Estimates, from a fitted model

Columns: ML-estimated band gap energy [electron volts]; ML-estimated CTE [ppm/°C]; ML-estimated atomic volume Ω [Å³/atom]
TiAgAsS₅ (space group P2₁/c): 1.35 16.1 20.8
Sm₂O₂.₅₅S₀.₄₅: 4.35 9.8 16.30
AgGa₅S₈ (space group Fd3̄m): 2.54 9.1 20.6
C0.95N0.05: 1.81 8.0 9.03
As₀.₅₅P₀.₄₅: 0.15 11.8 21.1
Lu3AuO6: 2.75 8.6 12.97
SnS₁.₉₂Se₀.₀₈: 2.10 11.2 22.9
Ge₂In₉K₃S₁₅Se₂: 2.58 15.6 26.2